Surrogate-model predictions

{"compound": "wurtzite AlN", "system": "zirconium in place of one aluminum atom next to an iron atom at an interstitial site", "method": "estimated HSE06", "charge-conserving binding energy for Zr_Al(+1) + Fe_i(+2) → Zr_Al–Fe_i(+3) [eV]": -0.99}
{"compound": "InGaZnO4", "space_group": "P2/m", "system": "nearest-neighbor pair of W replacing a Zn atom and Nb in place of one Ga atom, an ordered alloy", "method": "estimated HSE06", "binding energy of the pair in charge state +6 [eV]": -1.81}
{"compound": "rutile GeO2", "system": "complex of arsenic on the oxygen site and a C_O substitution", "method": "ML-HSE06", "remark": "shallow levels aren't counted", "E_C − ε(0/-1) [eV]": 0.9}
{"compound": "HfO2", "space_group": "Pca21", "system": "single Y atom replacing Hf and substitutional In on the Hf site side by side", "method": "ML-estimated HSE06", "remark": "shallow levels aren't counted", "ε(+1/0) referenced to the valence band edge [eV]": 0.46}